rubidium manganese chloride (Rb4MnCl6) (R-3c) / ML-r²SCAN+U+rVV10 / electron density-of-states effective mass: 0.4 m₀
PuCl4F (I4/m) / ML-r²SCAN+rVV10 / electron density-of-states effective mass: 15 m₀
lithium lead bismuth selenide (LiPb2BiSe4) (P2/m) / ML-r²SCAN+rVV10 / electron density-of-states effective mass: 0.24 m₀
Mg2ZnSi6WN12 (P2/m) / ML-r²SCAN+rVV10 / electron density-of-states effective mass: 2.3 m₀
Cd4Si3GeSb4 (R3) / ML-r2SCAN meta-GGA / electron density-of-states effective mass: 0.3 m₀
Ga4MnSbO6 (P1) / ML-r²SCAN+U / electron density-of-states effective mass: 0.7 m₀
RbBa2Cr2F11 (I4/mmm) / ML-r²SCAN+U / electron density-of-states effective mass: 6 m₀
francium rubidium silver phosphide (Fr3RbAg2P2) (Pm) / ML-r²SCAN+rVV10 / electron density-of-states effective mass: 0.4 m₀